Properties predicted by machine learning for materials that may not exist

With ML-r2SCAN with HSE06 band edges, we obtain for a F substitutional on S (F(S)) in potassium iron sulfide (KFe2S3) [Cmcm, no. 63] (remark: further charges may be stable) a transition level above valence band (+1/0) of 1.43 eV.

With ML-DD-RSH-CAM, we obtain for a S-on-Zn antisite (S(Zn)) in cadmium zinc sulfide (CdZnS2) [Cm, no. 8] (remark: further charges may be stable) a transition level above valence band (+1/0) of 1.11 eV.

With ML-DD-RSH-CAM, we obtain for an interstitial H atom (H(i)) in AlP3O9 (aluminum metaphosphate) [P-3c1, no. 165] (remark: further charges may be stable) a transition level above valence band (+1/0) of 6.71 eV.

Calculations on an O-site vacancy (V(O)) in C37H28O4 [I-4, no. 82] with ML-DD-RSH-CAM (remark: further charges may be stable) yield a transition level above valence band (+1/0) of 1.70 eV.

With ML-r2SCAN with HSE06 band edges, we obtain for a Ce substitutional on Ta (Ce(Ta)) in TaCsB2O6 [Pmn2_1, no. 31] (remark: further charges may be stable) a transition level above valence band (+1/0) of 1.22 eV.

Calculations on a Sn substitutional on In (Sn(In)) in indium gallium sulfide (InGaS3) [Cmc2_1, no. 36] with ML-r2SCAN+rVV10 with HSE06 band edges (remark: further charges may be stable) yield a transition level above valence band (+1/0) of 2.01 eV.

Calculations on a Ru substitutional on Mg (Ru(Mg)) in barium magnesium phosphide (BaMg2P2) [P-3m1, no. 164] with ML-DD-RSH-CAM (remark: further charges may be stable) yield a transition level above valence band (+1/0) of 1.10 eV.

Calculations on a Se substitutional on P (Se(P)) in aluminum gallium phosphide (AlGaP2) [R3m, no. 160] with ML-r2SCAN with HSE06 band edges (remark: further charges may be stable) yield a transition level above valence band (+1/0) of 2.24 eV.